Surrogate-model predictions

4H-silicon carbide [P6₃mc], complex formed by an iron interstitial and a germanium atom occupying a silicon lattice site by ML-HSE (remark: shallow levels aren't counted) -> transition level ε(2+/+) measured from the VBM 0.36 eV